Pb and Sn on each other's sites in Pb3SnTe4 (P4/mmm) (charge: 0) was studied in ML-r2SCAN+rVV10, where its total energy change on exchanging the positions of two nearby atoms equals -0.04 eV.
Within ML-r2SCAN, Dy3ReO7 (C2221) (remark: 4f levels left out) is found to have a predicted energy band gap of 0.50 eV.
Within ML-r2SCAN, the (001) surface of triclinic Hf15 O31 Sr1 (P1, No. 1) is found to have a surface energy of 1.33 J m⁻².
A substitutional Si impurity at the Ga site (Si_Ga) in cubic Ga1 N1 (F-43m, No. 216) was studied in ML-HSE06 (remark: further charges may be stable), where its (0/+1) defect level above the top of the valence band equals 2.98 eV.
Within ML-HSE06, monoclinic Cd3 Hg1 Te4 (P21/c, No. 14) is found to have a predicted energy band gap of 1.23 eV.
Within ML-r2SCAN, quasi-harmonic to first order, tetragonal Ge1 Mg2 Rh2 (P4/mbm, No. 127) is found to have a r²SCAN orientation-averaged coefficient of linear thermal expansion at 300 K of 12.8 ×10⁻⁶ K⁻¹.
Within ML-r2SCAN+rVV10, MgHgSeS (R3m) (remark: without LO-TO splitting) is found to have a maximum zone-center phonon frequency (no LO-TO splitting) of 318 1/cm.
Within ML-r2SCAN with HSE06's shift, amorphous Fe92Al8 oxide (remark: a learned potential made the glass; this method failed a lab check) is found to have a predicted Tauc band gap of 3.81 eV.